Estimates for ideal, clean interfaces

ML-predicted r²SCAN+rVV10 run on WSi2(001) (I4/mmm) on PbSe(111) (Fm-3m) (remark: this method failed a lab check: work of separation) finished: work of separation = 0.73 J/m²
ML-predicted r²SCAN+rVV10 run on Cu3Sn(100) (Pmmn) on TmAu(110) (Pm-3m) finished: work of separation = 2.4 J/m²
ML-predicted r²SCAN+rVV10 run on Cr(110)/InTaO4(010) interface (remark: this method failed a lab check: a work of adhesion's change between two substrates) finished: work of separation = 2.36 J/m²
ML-predicted r²SCAN+rVV10 run on P63mc AlN(10-10) on Cmc21 Si2N2O(110) finished: work of separation = 1.86 J/m²
ML-predicted r²SCAN+rVV10 run on V(110)/Ca-ended CaTiO3(010) interface (remark: this method failed a lab check: a work of adhesion's change between two substrates) finished: work of separation = 1.7 J/m²
ML-predicted r²SCAN+rVV10 run on Nb(110)/rutile-structured SiO2(100) interface (remark: this method failed a lab check: a work of adhesion's change between two substrates) finished: work of separation = 1.26 J/m²
ML-predicted r²SCAN+rVV10 run on SnSb2Te4(0001) (R-3m) on CaAgAs(10-10) (P-62m) finished: work of separation = 0.82 J/m²
ML-predicted r²SCAN+rVV10 run on NbTe4(100) (P4/mcc) on Sr2PdO3(001) (Immm) (remark: this method failed a lab check: work of separation) finished: work of separation = 0.51 J/m²
ML-predicted r²SCAN+rVV10 run on Y2C(10-14) (R-3m) on BaF2(110) (Fm-3m) (remark: this method failed a lab check: work of separation) finished: work of separation = 0.68 J/m²
ML-predicted r²SCAN+rVV10 run on PdSi(011) (Pnma) on Cu3Sn(100) (Pmmn) finished: work of separation = 2.23 J/m²
ML-predicted r²SCAN+rVV10 run on La(111)/AlF3(01−12) interface (remark: this method failed a lab check: a work of adhesion's change between two substrates) finished: work of separation = 1.06 J/m²
ML-predicted r²SCAN+rVV10 run on FeAl6(001) (Cmcm) on HfSe2(0001) (P-3m1) (remark: this method failed a lab check: work of separation) finished: work of separation = 0.68 J/m²
ML-predicted r²SCAN+rVV10 run on Nb4O5(201) (P42/nmc) on C(0001) (P63/mmc) finished: work of separation = 0.34 J/m²
ML-predicted r²SCAN+rVV10 run on YbSi2(10-11) (P6/mmm) on Ir(111) (Fm-3m) finished: work of separation = 3.77 J/m²
ML-predicted r²SCAN+rVV10 run on PtTe2(0001) (P-3m1) on PbF2(111) (Fm-3m) (remark: this method failed a lab check: work of separation) finished: work of separation = 0.4 J/m²
ML-predicted r²SCAN+rVV10 run on Ti5Te4(110) (I4/m) on TiAl(101) (P4/mmm) finished: work of separation = 1.62 J/m²
ML-predicted r²SCAN+rVV10 run on LaCuOS(102) (P4/nmm) on GaAs(110) (F-43m) finished: work of separation = 0.87 J/m²
ML-predicted r²SCAN+rVV10 run on Rh(110) (Fm-3m) on LiGa(111) (Fd-3m) finished: work of separation = 3.51 J/m²
ML-predicted r²SCAN+rVV10 run on Fm-3m K2Te(111) on Fm-3m BaF2(111) finished: work of separation = 0.21 J/m²
ML-predicted r²SCAN+rVV10 run on TmAu(100) (Pm-3m) on LuRh2(100) (Fd-3m) finished: work of separation = 3.56 J/m²
ML-predicted r²SCAN+rVV10 run on Fe(110)/LaGaO3(120) interface (remark: this method failed a lab check: a work of adhesion's change between two substrates) finished: work of separation = 1.65 J/m²
ML-predicted r²SCAN+rVV10 run on Ce(001)/La-ended La2SiO5(010) interface (remark: this method failed a lab check: a work of adhesion's change between two substrates) finished: work of separation = 1.45 J/m²
ML-predicted r²SCAN+rVV10 run on V3Si(100) (Pm-3n) on KLaTe2(10-14) (R-3m) (remark: this method failed a lab check: work of separation) finished: work of separation = 1.63 J/m²
ML-predicted r²SCAN+rVV10 run on Na(110) (Im-3m) on Gd3NbO7(111) (Cmcm) (remark: this method failed a lab check: work of separation) finished: work of separation = 1.16 J/m²